Estimates from a network trained on simulations for materials that may not exist (not first-principles results)

When the (010) surface of AsI3F6 (P-1) is calculated with ML-r2SCAN+rVV10, the surface energy is 0.16 J m-2.

We ran ML-r2SCAN+rVV10 on the TiTeSe4 homobilayer (remark: this method failed a lab check) and found that its reversible work of separation per unit interface area is 0.293 J m-2.

When Bi4Pd3 (Fm-3m, no. 225) is calculated with ML-r²SCAN, the direction-averaged coefficient of linear thermal expansion (CLTE) at 300 K is 14.2 10⁻⁶/K.

We ran ML-r²SCAN on RbHoO (C2/m) (remark: without LO-TO splitting) and found that its maximum zone-center phonon frequency (no LO-TO splitting) is 454 cm⁻¹.